Approximate values from a learned model for materials that may not exist (not simulated directly)

When Mg6SbSn (Amm2) is calculated with ML-r2SCAN, the plasma frequency is 5.12 eV.